Estimates for ideal, clean interfaces

crystal	functional	remark	work of separation [J m⁻²]
SnO2(110) on top of Mg2Si(110)	estimated r2SCAN+rVV10	-	1.78
ZrPtGe(100) on top of FeNi(001)	estimated r2SCAN+rVV10	-	3.51
LuIr2(100) on top of V(110)	estimated r2SCAN+rVV10	-	4.91
t-ZrO2(101) on top of CaCrO4(100)	estimated r2SCAN+rVV10	-	1.04
CaZrO3(010) on top of BaZnOS(010)	estimated r2SCAN+rVV10	-	0.66
Cd(0001) on TaB(101) (CrB structure)	estimated r2SCAN+rVV10	this method has passed no lab check, and failed one on pairs that react	2.22
P4/mmm CoPt(001) on I-43m Ca4Al6O13(100)	estimated r2SCAN+rVV10	this method failed a lab check: work of separation	0.7
P42/mnm CoGa3(001) on I41/amd MoB(001)	estimated r2SCAN+rVV10	-	3.42
Ni2In3(01-11) on top of Cs2Se3(110)	estimated r2SCAN+rVV10	this method failed a lab check: work of separation	0.61
PdCoO2(0001) on top of CrO2(100)	estimated r2SCAN+rVV10	-	2.23
Pd4S(110) on top of W2B(101)	estimated r2SCAN+rVV10	-	4.86
Ta5Ge3(110) on top of Ta5Si3(101)	estimated r2SCAN+rVV10	-	4.51